Predictions of a model fitted to DFT for known or invented materials:

Q: What does ML-r²SCAN+rVV10 give for Sr$_{3}$Eu$_{6}$Zr$_{2}$Zn$_{3}$Pb in Cccm, No. 66?
A: The lowest plasma frequency is 0.7 eV.

Task: estimate the ML-r2SCAN meta-GGA result for Y2TiSn2 in Immm.
Answer: lowest plasma frequency 1.3 eV

Task: estimate the ML-r2SCAN meta-GGA result for ZrN in P63/mmc.
Answer: lowest plasma frequency 2.6 eV

Q: What does ML-r2SCAN meta-GGA give for AlSi$_{3}$ in P2$_{1}$/m, No. 11?
A: The lowest plasma frequency is 1.9 eV.

Task: estimate the ML-r2SCAN meta-GGA result for ZrTi4FePdRh3 in C2.
Answer: lowest plasma frequency 2.4 eV

Task: estimate the ML-r2SCAN meta-GGA result for Ca$_{2}$Cu$_{5}$Ag$_{5}$Ge$_{4}$ in Pmm2, No. 25.
Answer: lowest plasma frequency 3.4 eV

Task: estimate the ML-r2SCAN meta-GGA result for RhIr$_{2}$Ga$_{4}$ in I4/mmm, No. 139.
Answer: lowest plasma frequency 4.3 eV

Q: What does ML-r2SCAN meta-GGA give for Ti3Mn2Ru in P4/mmm?
A: The lowest plasma frequency is 3.3 eV.

Task: estimate the ML-r2SCAN meta-GGA result for CaNi$_{4}$Ag$_{6}$ in I-42m, No. 121.
Answer: lowest plasma frequency 3.3 eV

Q: What does ML-r2SCAN meta-GGA give for Y$_{3}$ZnAl$_{4}$ in Pmmn, No. 59?
A: The lowest plasma frequency is 2.3 eV.

Task: estimate the ML-r²SCAN+rVV10 result for Pa$_{3}$Bi$_{2}$Se in P-3m1, No. 164.
Answer: lowest plasma frequency 1.4 eV

Task: estimate the ML-r²SCAN+rVV10 result for CsAuTlIn$_{3}$ in P4/nmm, No. 129.
Answer: lowest plasma frequency 2.0 eV

Task: estimate the ML-r2SCAN meta-GGA result for HfVAu2 in P4/mmm.
Answer: lowest plasma frequency 3.1 eV

Q: What does ML-r2SCAN meta-GGA give for Y$_{2}$MnFeSi$_{2}$ in C2/m, No. 12?
A: The lowest plasma frequency is 1.0 eV.

Task: estimate the ML-r²SCAN+rVV10 result for BiSi$_{2}$Se$_{6}$ in P6$_{3}$/mcm, No. 193.
Answer: lowest plasma frequency 0.7 eV

Q: What does ML-r²SCAN+rVV10 give for Cu$_{6}$Ag$_{5}$Hg$_{4}$I$_{12}$Cl$_{8}$ in C2/m, No. 12?
A: The lowest plasma frequency is 0.2 eV.

Task: estimate the ML-r2SCAN meta-GGA result for Fe6Ni5F in Cmmm.
Answer: lowest plasma frequency 4.8 eV

Task: estimate the ML-r2SCAN meta-GGA result for CaScAu$_{2}$Al in I-4m2, No. 119.
Answer: lowest plasma frequency 3.2 eV

Task: estimate the ML-r2SCAN meta-GGA result for Ru$_{2}$MnGe in P4/mmm, No. 123.
Answer: lowest plasma frequency 3.2 eV

Q: What does ML-r2SCAN meta-GGA give for CoSi$_{2}$Ir$_{3}$ in C2/m, No. 12?
A: The lowest plasma frequency is 2.6 eV.

Task: estimate the ML-r2SCAN meta-GGA result for Pd$_{4}$Zn$_{2}$B in I4/mmm, No. 139.
Answer: lowest plasma frequency 4.9 eV

Task: estimate the ML-r²SCAN+U result for Sr$_{3}$Ti$_{2}$NbO$_{9}$ in P-3m1, No. 164.
Answer: lowest plasma frequency 2.7 eV

Task: estimate the ML-r2SCAN meta-GGA result for Zn$_{6}$FePt in P4/mmm, No. 123.
Answer: lowest plasma frequency 4.4 eV

Task: estimate the ML-r2SCAN meta-GGA result for CrRh$_{2}$O$_{6}$ in P-31m, No. 162.
Answer: lowest plasma frequency 1.8 eV